{"formula": "a-TiYOx (Ti:Y = 84:16)", "xc": "ML-r2SCAN+rVV10", "remark": "a learned potential made the glass", "mass density [g/cm3]": 4.19}
{"formula": "BeC₄O₄·4H₂O(010) slab", "sg": "Cmcm", "case": "from the bulk band edges", "xc": "ML-HSE06", "ionization potential [eV]": 7.19}
{"formula": "CuAs₂F₁₂(111) slab", "sg": "P4/nmm", "case": "from the bulk band edges", "xc": "ML-HSE06", "ionization potential [eV]": 11.23}
{"formula": "GaInZn₃O₆", "sg": "R3m", "case": "Sn dopant on an In site (Sn_In)", "xc": "ML-DD-RSH-CAM", "remark": "further charges may be stable", "(+/0) CTL above the VBM [eV]": 4.18}
{"formula": "InP", "sg": "F-43m", "case": "Pd on In's site", "xc": "an ML model of the study of a defect (r2SCAN+rVV10, against HSE06's band edges)", "remark": "further charges may be stable", "defect formation energy E_f (EF at midgap, most favorable chemical potentials) [eV]": 2.49}
{"formula": "Ta₇BiS₁₉", "sg": "P6̄c2", "xc": "ML-r2SCAN", "isotropic average of the lattice thermal conductivity tensor at 300 K without isotopic disorder (phonon Boltzmann equation, r2SCAN meta-GGA) [W/m·K]": 2.59}
{"formula": "zirconium disilicide (010)/copper aluminum ditelluride (110) interface", "xc": "ML-r2SCAN+rVV10 with HSE06 band edges", "remark": "this method failed a lab check", "n-SBH [eV]": 1.38}
{"formula": "a-SiO₂/crystalline TiAlN₂ interface", "xc": "ML-r2SCAN", "remark": "a learned potential made the glass; this method failed a lab check", "effective gate work function φm,eff [eV]": 3.19}
{"formula": "Ru", "sg": "P63/mmc", "case": "dilute Pd solute", "xc": "ML-r2SCAN", "solution energy relative to the elemental solute [eV]": 0.72}
{"formula": "a-Al-Ca-Hf-O-N (cation ratio Al:Ca:Hf = 38:32:30, N/(N+O) = 0.2)", "xc": "ML-r2SCAN", "remark": "a learned potential made the glass", "static dielectric constant ε0": 13.6}
{"formula": "Ag4Sb2WS2O6", "sg": "P21", "xc": "ML-HSE06", "predicted electronic band gap [eV]": 2.32}
{"formula": "K2Hg(CO3)2", "sg": "P21/c", "xc": "ML-r2SCAN", "predicted electronic band gap [eV]": 2.16}
{"formula": "Ru₂Ba₃P₄(021) slab", "sg": "Fdd2", "xc": "ML-r2SCAN", "surface energy σ [J/m^2]": 0.70}
{"formula": "Ga₃Ca₄Si", "sg": "I4/mmm", "xc": "ML-r2SCAN", "shear modulus [GPa]": 29.8}
{"formula": "Pu₂CsO₆(111) slab", "sg": "Fd3̄m", "xc": "ML-r2SCAN", "surface energy σ [J/m^2]": 0.51}
{"formula": "molybdenum disulfide monolayer/niobium carbide (100) interface", "xc": "ML-r2SCAN+rVV10 with HSE06 band edges", "remark": "this method failed a lab check", "n-SBH [eV]": 0.19}
{"formula": "In₀.₂₅Al₀.₆₂₅Ga₀.₁₂₅Sb–In₀.₂₅Al₀.₆₈₇₅Ga₀.₀₆₂₅As heterointerface, (001) orientation, at the in-plane lattice constant of AlSb", "xc": "ML-HSE06 + spin-orbit coupling", "remark": "this method failed a lab check", "band offset VBM(In₀.₂₅Al₀.₆₂₅Ga₀.₁₂₅Sb) − VBM(In₀.₂₅Al₀.₆₈₇₅Ga₀.₀₆₂₅As) [eV]": 0.44}
{"formula": "SrHfO3/NaTa0.5Sb0.5O3 on BaTiO3(001)", "xc": "an ML model of a dielectric-dependent hybrid + spin-orbit coupling", "remark": "this method failed a lab check", "band offset VBM(SrHfO₃) − VBM(NaTa₀.₅Sb₀.₅O₃) [eV]": 0.01}
{"formula": "a-Ta₀.₅₆La₀.₂₅Ba₀.₁₉Ox", "xc": "ML-r2SCAN+rVV10", "remark": "a learned potential made the glass", "Young's modulus of elasticity [GPa]": 71}
{"formula": "Ga₀.₁₈₇₅In₀.₈₁₂₅As–gallium arsenide heterointerface, (001) orientation, at the in-plane lattice constant of InP", "xc": "ML-HSE06 + spin-orbit coupling", "remark": "this method failed a lab check", "band offset CBM(GaAs) − CBM(In₀.₈₁₂₅Ga₀.₁₈₇₅As) [eV]": 0.35}
{"formula": "potassium niobate–Pb₀.₅Sr₀.₅HfO₃ heterointerface, (001) orientation, at the in-plane lattice constant of Sr₀.₅Pb₀.₅HfO₃", "xc": "an ML model of a dielectric-dependent hybrid + spin-orbit coupling", "remark": "this method failed a lab check", "band offset CBM(Sr₀.₅Pb₀.₅HfO₃) − CBM(KNbO₃) [eV]": 2.08}
{"formula": "Pt₅Co(100) slab", "sg": "Amm2", "xc": "ML-r2SCAN", "WF [eV]": 5.52}
{"formula": "film of silver gallium selenide (110) on barium trisulfide (101)", "xc": "ML-r2SCAN+rVV10", "remark": "this method failed a lab check", "work of separation per unit area [J/m^2]": 0.54}
{"formula": "PdIr₂MoBiO₇", "sg": "P2/m", "xc": "ML-r2SCAN", "bulk modulus B [GPa]": 190}